Estimates, from a fitted model

# ML-estimated energy gap [eV]; ML-estimated Debye temperature θ_D [K]; ML-estimated melting temperature [K]
Mn₂AsO₄: 3.7 417 1500
gold triiodide: 1.0 104 500
Mg5S4O: 5.0 540 1900
Gd₁.₃₈Sc₂.₆₂S₆: 1.9 342 1800
W₃Cu₂O₈: 1.0 380 1600
Bi₀.₄₇La₀.₅₃VO₄: 2.6 329 1500
BiSeCl₀.₇₄I₀.₂₆: 1.4 144 820
HgAg₂Rb₄P₂Se₉: 2.0 148 870
ZnCaSrAs₂ (Cmc2₁, No. 36): 1.4 294 1500
Nd0.5Y0.5ScO3: 5.5 549 2400
PbAgSF (P4/nmm, No. 129): 2.0 195 1000
Nd₄LaBTeO₁₂: 4.2 404 2000
In₀.₁Ga₀.₉SiAgSe₄: 2.5 216 1100
Cs3Sn0.2Hf1.8P5S18: 2.7 192 1100
PbTe₀.₄₅Co₀.₀₅Se₀.₃₅S₀.₁₅: 0.34 168 1100
Ba3MgAs2O9: 5.2 379 1700
Ga₃K₃Si₇S₂₀: 3.7 278 1100
BiAgBaS₃: 1.4 207 1200
ErTaTeO3: 1.4 254 1800
YCa₂SrAs₃: 1.1 293 1800
Rb2KScCl6: 5.3 207 1000
Mg₀.₈In₂Hg₀.₂S₄: 2.5 260 1300
Y₀.₀₃Bi₂.₉₇BrO₄: 2.7 197 1100
Hg0.35Cd0.65In4Sb4Se: 0.29 188 890
NiAl₂S₄: 1.5 346 1500
Lu₀.₄₂Nd₀.₅₈VO₄: 3.6 394 2000
LiCa0.9Sr0.1AlF6: 12.2 495 1100
InTlCa₁₂Se₁₀S₄: 2.9 279 1700
C₄H₃NSI₂: 2.1 168 530
Cu₄Dy₄Rb₂S₉: 2.0 271 1500
Sr₃.₇₅Ba₀.₂₅RhTaO₈: 2.4 414 2100
Na₂.₈₅Li₀.₁₅Sb (Fm3̄m, No. 225): 1.1 258 1000